These calculated values have been blurred a little, so none is exact.

Checked the approximate HSE pair binding energy (energy cost of separating the pair) for neutral pair from neutral constituents for a nearest-neighbor V_Te–V_Te pair in CdTe (cadmium(II) telluride) and got about 0.57 eV.
The entry for the cubic SiGe(110)/cubic Ag₂O(110) interface records the approximate r²SCAN+rVV10 with HSE06 band edges hole barrier from SiGe into Ag₂O as about 0.9 eV.
The approximate r²SCAN+rVV10 with HSE06 band edges value of the hole barrier from antimonene into MoTe₂ for a MoTe₂/antimonene van der Waals heterostructure (remark: this method failed a lab check: barrier for holes) is about 0.2 eV.
In the case of vacancy-assisted diffusion of substitutional vanadium on Ir sites in Ir (iridium), the monovacancy formation energy from approximate r²SCAN is 1.32 eV.
Using approximate r²SCAN, we find that the relative energy (substituting for P in atomic layer 3 of In₀.₅Ga₀.₅P, vs. main interface site) for Se replacing P at the interface between In₀.₅Al₀.₅P and the In₀.₅Ga₀.₅P(001) substrate (2D concentration of 1.55×10¹⁴ atoms per cm²) is -0.02 eV.
In approximate HSE, the (0/-) defect level below the bottom of the conduction band associated with Ga on In's site next to Zn on In's site in bixbyite In2O3 (Ia-3) is 1.15 eV.
For In on Si's site next to interstitial F in diamond cubic Si (Fd-3m), the pair binding energy (energy cost of separating the pair) for neutral pair from neutral constituents at the approximate HSE level of theory is 1.51 eV.
Estimated (0/-) defect level above the top of the valence band for a nearest-neighbor Mg_Al–B_Al pair in AlN (aluminium nitride) (approximate r²SCAN): 0.75 eV.
The entry for Si on As's site next to interstitial Li in zinc-blende GaAs (F-43m) records the approximate HSE pair binding energy (energy cost of separating the pair) for Fermi energy at the valence band edge as 0.55 eV.
For the metastable (0/-) defect level above the top of the valence band of a nearest-neighbor Hᵢ–Hᵢ pair in θ-aluminium oxide (C2/m), approximate HSE yields about 7.02 eV.
In the approximate r²SCAN+rVV10 description of 1L-GaSe contacted by W(111) (remark: the sheet didn't stay whole), the ideal work of separation (unrelaxed) is about 3.65 J/m^2.
For reference, the approximate r²SCAN interface segregation energy with respect to a bulk-like site in Si₀.₅Ge₀.₅ for Cu_i at the Si₀.₅Ge₀.₅/Si(111) heterointerface (2D concentration of 0.65×10¹⁴ atoms per cm²) (remark: another sort of site lies lower; the alloy is an ordered stand-in) is -0.3 eV.
Modelling the cubic NdHg(100)/orthorhombic CsCuO(110) contact (remark: this method failed a lab check: a barrier's change between two metals on one substrate; 4f levels left out) with approximate r²SCAN+rVV10 with HSE06 band edges, one finds that the Schottky barrier Φp is about 1.99 eV.
Approximate r²SCAN predicts the ΔG_seg (bulk → GB) for indium in molybdenum at 750 K to be about -1.05 eV.
